Rough figures, taken from calculations and perturbed at random.

If you need the upper bound for the barrier height of long-range 3-D migration for Pd hopping between interstitial positions in corundum Al2O3 (charge state 0), approximate r2SCAN meta-GGA gives about 2.1 eV.
For the Φ_Bn shift for sample 15 of the a-Ti0.50(Si,Ge)0.50/Si0.5Ge0.5 contact stack with P in place of Si in the amorphous layer (site 2, coordination shell of 1 Ti, 2 Ge and 2 Si), the approximate HSE06+SOC value is -0.06 eV.
In approximate HSE06 hybrid DFT, the energy barrier for migration along [0 0 1] associated with S hopping between interstitial positions in rutile O2Sn (charge state +2) is 1.58 eV.
Approximate r2SCAN meta-GGA puts the 3D migration energy barrier E_m for Sn-vacancy-assisted migration of Sn-site Sc in rutile O2Sn (charge state -5) (remark: r2SCAN's barrier changed by -0.33 eV from the smaller supercell to the larger, so it may not be converged in the cell's size; The guest and the vacancy have formal charges of one sign, so they may repel, and be kept together only by the definition) at about 2.25 eV.
Q: What is the approximate HSE06 hybrid DFT binding energy E_b (neutral defects, > 0 is attractive) for an Al–Al defect pair (Al_B–Al_B) in h-BN (remark: Al_B–Al_B(0) has rearranged away from the named sites)? A: 0.41 eV.
Approximate HSE06+SOC puts the electron barrier from In0.875Al0.125P into In0.4375Al0.5625As0.8125P0.1875 for In0.875Al0.125P/In0.4375Al0.5625As0.8125P0.1875 on GaAs(001) at about 0.28 eV.
The value we adopt for the approximate HSE06+SOC hole barrier from Al0.3125Ga0.6875N into Al0.125Ga0.875N of the AlGaN (31.25% Al)/AlGaN (12.5% Al) heterojunction, strained to GaN (0001) (remark: this method failed a lab check: barrier for holes) is -0.19 eV.
Approximate HSE06 hybrid DFT partitioning energy (bulk In0.5Al0.5As minus bulk In0.5Ga0.5As) for the P-on-As substitutional defect at the interface of In0.5Al0.5As on (001)-oriented In0.5Ga0.5As (sheet concentration of 1.44×10¹⁴ atoms/cm²): about 0.00 eV.
For reference, the approximate r2SCAN meta-GGA minimum energy found with respect to the nearest pair for charge 0 and defect–defect distance 4.34 Å for a Si–Zn defect pair (Si_Ga–Zn_Ga) in β-Ga2O3 is about 0.26 eV.
Estimated per-defect segregation energy for the O-doped Σ3(112) Mo grain boundary (2-fold supercell, one O in interstice 2, one substituting for Mo at the compact site) (approximate r2SCAN (Ansatz, relaxing)): about -1.3 eV.
The short answer is that the approximate r2SCAN meta-GGA minimum segregation energy for In solute in Ta at 450 K is about -0.42 eV.
At the approximate HSE06 hybrid DFT level, the binding energy E_b (neutral defects, > 0 is attractive) for a Si–Si defect pair (Si_As–Si_B) in c-AsB is 3.0 eV.
